crystal & theory & remark & result \\
\hline
amorphous 85SiO₂-9TiO₂-6SrO (mol%) & ML-DFT-HSE06 & a learned potential made the glass & predicted E_gap (incl. tail states) 4.79 eV \\
amorphous Ge27As14Te43Se16 & ML-r2SCAN+D3 & a learned potential made the glass & predicted gap without tail states 1.08 eV \\
amorphous Se₂₃As₁₇S₆₀ & ML-r2SCAN+D3 & a learned potential made the glass & predicted gap without tail states 2.02 eV \\
amorphous Ge₂₈Sb₃₂Se₂₆Te₁₄ & ML-DFT-HSE06 & a learned potential made the glass & predicted gap without tail states 1.35 eV \\
amorphous 95.3SiO₂-4.7La₂O₃ (mol%) & ML-DFT-r2SCAN & a learned potential made the glass & predicted E_gap (incl. tail states) 4.76 eV \\
amorphous GeO₁.₄₇₉N₀.₃₄₇ & ML-DFT-r2SCAN & a learned potential made the glass & predicted E_gap (incl. tail states) 2.74 eV \\
amorphous As₄₇Ge₁₅Te₃₈ & ML-DFT-HSE06 & a learned potential made the glass & predicted gap without tail states 1.43 eV \\
amorphous 41.7Al₂O₃-27.8Y₂O₃-15.7Sc₂O₃-14.8SiO₂ (mol%) & ML-DFT-r2SCAN & a learned potential made the glass & predicted E_gap (incl. tail states) 4.31 eV \\